# Predictions of a model fitted to DFT for real and hypothetical materials

CsIr₆Sc₆Te₂Zr₂ (space group P3̄) was studied in ML-r²SCAN, where its shear elastic modulus equals 28.4 GPa.
Within ML-r²SCAN, a FeB₄ contact to AlAs(001) is found to have an energy per unit interface area of 1.95 J/m^2.
Within ML-r2SCAN with HSE06 band edges, antisite nitrogen on the oxygen sublattice (N_O) in NO₃PSr₂ (space group Pnma) (remark: further charges may be stable) is found to have an acceptor ionization energy (1-/0) of 1.34 eV.
Within an ML model of the study of adsorption in HSE06 (starting from r2SCAN's structures), the Cd₈Ir₅(110) surface (space group I4̄3m) is found to have a HSE06 adsorption energy of H₂O of -0.46 eV.
Within ML-r2SCAN with HSE06 band edges, Bi vacancy in Mg4TiBi4O12 (space group P1) (remark: further charges may be stable) is found to have a trap level E_t − E_v (0/1+) of 0.81 eV.
The (010) surface of BaBiO2F (space group Cmcm) (from the bulk band edges) was studied in ML-HSE, where its E_vac − E_VBM equals 5.75 eV.
Within ML-r²SCAN, AgBa₃O₆Sb (space group R3̄c) is found to have an optical permittivity ε_opt of 4.02.
Within ML-r²SCAN, NaPdO(PO4) (space group P-1) (at 300 K) is found to have a k_L (no isotope scattering) of 3.9 W m⁻¹ K⁻¹.
Within ML-r²SCAN, fluorine in silver at 900 K is found to have a free energy change per solute atom on segregation from the bulk to grain boundaries of -0.58 eV.
Sr(001) on a Hf-terminated orthorhombic perovskite-type SrHfO₃(101) substrate was studied in ML-r2SCAN+rVV10 with HSE06 band edges, where its Schottky barrier Φ_n equals 0.75 eV.
Within ML-r²SCAN, Ir₁₆NaO₄₈Sr₇ (space group Cm) is found to have a bulk modulus K of 92 GPa.
Within ML-r2SCAN+rVV10, a neutral selenium vacancy (V_Se) in Ba₄IrSe (space group C2/m) (Se-rich) is found to have a formation energy E_f of 4.46 eV.